These calculated values have been blurred a little, so none is exact

approximate HSE run on 2H-WS2 (space group P63/mmc), interstitial H next to interstitial H finished: Eb (Fermi energy at the valence band edge, positive = bound) = 1.25 eV
approximate HSE run on GaP, (S_P–O_P) defect complex (remark: the host may rearrange around O_P–S_P(0)) finished: Eb (neutral pair from neutral constituents, positive = bound) = 1.81 eV
approximate HSE run on C-type Y2O3, (Al_Y–Al_Y) defect complex finished: Eb (Fermi energy at the conduction band edge, positive = bound) = 0.13 eV
approximate HSE run on 4H-SiC, defect pair of a substitutional vanadium impurity at the Si site and a C-on-Si antisite defect finished: Eb (C_Si^{×} + vanadium_Si^{•} ⇌ (C_Si–vanadium_Si)^{•}, positive = bound) = 0.31 eV
approximate HSE run on antiferrodistortive TiSrO3, (H_i–Mg_Ti) defect complex (remark: sensitive to the host's soft mode; the perfect host can distort, which the reference lacks; the host may rearrange around Mg_Ti(0)) finished: Eb (neutral pair from neutral constituents, positive = bound) = 2.55 eV
approximate HSE run on CuAu-I ordered InGaAs2 (space group P-4m2), S on As's site next to Te on As's site, an ordered alloy finished: Eb (Fermi energy at the valence band edge, positive = bound) = -0.05 eV
approximate HSE run on monoclinic Ga2O3, (F_O–F_O) defect complex finished: Eb (Fermi level at the host's own trapped hole's level, positive = bound) = 0.05 eV
approximate HSE run on ordered Hf0.5Zr0.5O2 (space group Pc, no. 7), (Y_Zr–Y_Hf) defect complex, an ordered alloy (remark: the host may rearrange around Y_Hf–Y_Zr(+2); the host may rearrange around Y_Hf(+1); the host may rearrange around Y_Zr(+1)) finished: Eb (Y_Hf^{•} + Y_Zr^{•} ⇌ (Y_Hf–Y_Zr)^{••}, positive = bound) = 0.53 eV
approximate HSE run on rutile TiO2 (space group P42/mnm, no. 136), (Nb_Ti–Mg_Ti) defect complex (remark: sensitive to the host's soft mode) finished: Eb (Mg_Ti′′ + Nb_Ti^{•} ⇌ (Mg_Ti–Nb_Ti)′, positive = bound) = 0.21 eV
approximate HSE run on C (space group Fd-3m, no. 227), (O_C–Al_C) defect complex finished: Eb (neutral pair from neutral constituents, positive = bound) = 5.82 eV
approximate HSE run on GaN, (Fe_Ga–Ca_Ga) defect complex finished: Eb (Ca_Ga′ + Fe_Ga^{×} ⇌ (Ca_Ga–Fe_Ga)′, positive = bound) = -0.08 eV
approximate HSE run on monoclinic HfO2 (space group P21/c), Si on Hf's site next to Ti on Hf's site finished: Eb (Si_Hf′ + Ti_Hf′ ⇌ (Si_Hf–Ti_Hf)′′, positive = bound) = 0.41 eV